Cs5Rb3Br8 (R-3m) by ML-r²SCAN+rVV10 → m<sub>h</sub> 3 mₑ
Li<sub>4</sub>RuGa<sub>2</sub> (R-3m, rhombohedral) by ML-DFT-r2SCAN → predicted bandgap energy 0.0 eV
Ag6ZnAl (P-6m2), (0001) surface by ML-DFT-r2SCAN → surface energy σ 0.9 J/m^2
a-Se-Sb-Li (16 at.% Sb and 4 at.% Li, balance Se) by ML-r²SCAN+rVV10 (remark: a learned potential made the glass) → density (d) 4.7 g/cm^3
PdAl in contact with amorphous hafnium silicate by ML-DFT-r2SCAN (remark: a learned potential made the glass; this method failed a lab check) → metal gate effective work function 4.3 eV
titanium ditelluride–monolayer platinum disulfide interface by ML-r²SCAN+rVV10 → work per unit area to rigidly separate the interface 0.3 J/m^2
Mg<sub>8</sub>Hg<sub>3</sub>ZnS<sub>12</sub> (P1, triclinic) by ML-HSEsol → formation energy -1.2 eV/atom
BaGe4O9 (Cmmm) by ML-G0W0 with spin-orbit coupling → predicted bandgap energy 5.5 eV
amorphous phosphorus silicon titanium oxide (Si/(P+Si+Ti) = 0.4, Ti/(P+Si+Ti) = 0.07) by ML-r²SCAN+rVV10 (remark: a learned potential made the glass) → density (d) 2.5 g/cm^3
Zr4InSi (P21/m) by ML-DFT-r2SCAN → Drude plasma frequency 2.5 eV
C<sub>13</sub>H<sub>15</sub>N<sub>5</sub>O<sub>2</sub>Se (P-1, triclinic) by ML-r²SCAN+rVV10 → m<sub>h</sub> 9 mₑ
amorphous tellurium tantalum silicon oxide (Ta/(Te+Ta+Si) = 0.35, Si/(Te+Ta+Si) = 0.19) by ML-DFT-r2SCAN (remark: a learned potential made the glass) → static relative permittivity ε<sub>r</sub> 16